README: all listed values are machine-learned estimates of what the stated method would give and should not be cited as calculations or measurements. Some random noise has been added.

Modelling a single S atom replacing O directly beside the Li_i defect in Ga2O3 (C2/m) with ML-estimated HSE06, one finds that the binding energy (cost of moving the two defects far apart, all species neutral) is -0.4 eV.
The short answer is that the ML-estimated r2SCAN interfacial segregation energy for the Ga_Ge substitutional defect at an interface site in the GdSi2/Ge(001) stack (remark: an idealized interface) is -0.4 eV.
Estimated pairwise binding energy for the 1NN complex of Ta at a site normally held by Ge with the Na-on-Ge substitution in SiGe, ordered as zinc blende (the real alloy is random) (remark: all defects neutral) (ML-estimated HSE06): 1.4 eV.
We consider 4H-SiC in which a single C vacancy has captured the Ni interstitial, for which the ML-estimated HSE06 binding energy (separated minus paired, all defects neutral) is 4.1 eV.
We consider Cu(111) on MoO2(010) (tugarinovite structure) with B at a coverage of 0.42 ML where the two meet (remark: this method has passed no lab check, and failed one on pairs that react), for which the ML-estimated r2SCAN+rVV10 relaxed interfacial work of separation is 1.7 J/m2.
The ML-estimated r2SCAN prediction for the interfacial segregation energy (energy at the preferred interface site, taking the semiconductor interior as zero) of a single Al interstitial at the interface of Si3Ge(001) with an overlayer of amorphous Y2Zr2O7 (remark: an idealized interface; a learned potential made the glass) is -1.8 eV.
Applied to the Sb-on-Si substitution at the interface of SiGe(110) with an overlayer of Pt (remark: an idealized interface), ML-estimated r2SCAN gives the segregation energy as about -1.2 eV.
Method: ML-estimated r2SCAN+rVV10; property: work of separation after relaxation; structure: TaN-ended ε-TaN-type TaN(11-21) coated with Pb(001), with 9.5 atoms of Al per square nanometre at the boundary (remark: this method has passed no lab check, and failed one on pairs that react); value: 1.27 J/m².
In this work, the trap binding energy (last interstitial only, all species neutral, positive if trapped) for Cr at an interstitial site bound to a vacancy whose nearest neighbours include two Ga in Si at the ML-estimated HSE06 level is 2.5 eV.
For reference, the ML-estimated r2SCAN dopant segregation energy for the Mn interstitial where Nb3Ge meets Si(111) (remark: an idealized interface) is about -2.8 eV.
With the ML-estimated HSE06 functional, the pair binding energy (neutral charge states, negative if unbound) for the F_O substitutional defect and a single B interstitial in adjacent positions in the θ-Al2O3 lattice works out to 0.38 eV.
We report the ML-estimated r2SCAN bulk-to-interface segregation energy for one As atom in place of a host Si atom at the interface between amorphous Ho2Si2O7 and Si(001) (remark: an idealized interface; a learned potential made the glass) as -1.0 eV.
Our ML-estimated HSE06 estimate of the neutral-pair binding energy (positive when the pair is more stable than its separate neutral parts) for the nearest-neighbour configuration of Ga substituting for Si and one In atom in place of a host Si atom in Si (Fd-3m) is 0.7 eV.
Using ML-estimated HSE06, we find that the complex binding energy (sum of the two neutral formation energies minus that of the neutral pair) for a pair of adjacent defects in SrTiO3 comprising Y at a site normally held by Sr and the Pd_Sr substitutional defect is 1.05 eV.
ML-estimated HSE06 predicts the neutral-pair binding energy (positive when the pair is more stable than its separate neutral parts) for a defect pair in SiGe (F-43m) with substitutional Nb on the Si site next to a single Hf atom replacing Si to be 0.9 eV.
